Surrogate-model predictions

Within surrogate HSE06, a nearest-neighbor pair of a Cr interstitial and substitutional Bi on the Ge sublattice in diamond-cubic Ge (Fd-3m) (remark: shallow levels aren't counted) is found to have a +1/0 charge-state transition energy above the VBM of 0.74 eV.
Within surrogate HSE06, interstitial fluorine diffusion in SiO2 (P3221) (α-quartz, charge +1) is found to have a migration barrier of 1.58 eV.
Within ML-predicted HSE06, the Al_Si-Mn_i pair in diamond cubic Si is found to have a binding energy (positive if they attract) (Al_Si(-1) + Mn_i(+2) → Al_Si–Mn_i(+1)) of 1.2 eV.
Substitutional Cl on the S site in the first coordination shell of a single As atom replacing Mo in bulk 2H-MoS2 was studied in ML-estimated HSE06 (remark: shallow levels aren't counted), where its 0/-1 ionization level above the VBM equals 1.34 eV.
Within estimated HSE06, migration of interstitial N in Cu2O (Pn-3m) (cuprite, charge -3) is found to have a migration barrier of 1.09 eV.
Within estimated r2SCAN, P interstitial [+5] in Y2O3 (Ia-3) (bixbyite) is found to have a migration enthalpy of 2.7 eV.
The W_Al-H_i pair in wurtzite AlN was studied in surrogate HSE06 (remark: shallow levels aren't counted), where its transition level below conduction band (+4/+2) equals 4.62 eV.
Within surrogate HSE06, the nearest-neighbour pair of As at a site normally held by O and a single Y atom replacing Hf in monoclinic HfO2 is found to have an equilibrium binding energy at the conduction band's bottom of -0.21 eV.
A complex of P substituting for Mg and the As_Mg substitutional defect at nearest-neighbour separation in MgO (Fm-3m) was studied in ML-estimated HSE06, where its defect-pair binding energy for As_Mg(+1) + P_Mg(+3) → As_Mg–P_Mg(+4) equals -0.19 eV.
Sr_Ga with a neighbouring V_Ga with charge -4 in Ga2O3 (β-phase) was studied in surrogate HSE06, where its migration barrier equals 2.27 eV.
The B_Zn-Sn_Zn complex in wurtzite ZnO (P63mc) was studied in ML-predicted HSE06 (remark: shallow levels aren't counted), where its +3/+1 level relative to the VBM equals 1.9 eV.
Within surrogate HSE06, Sn interstitial carrying total charge 0 in InGaAs2 (P-4m2) (ordered zinc-blende) is found to have a rate-limiting migration barrier of 0.6 eV.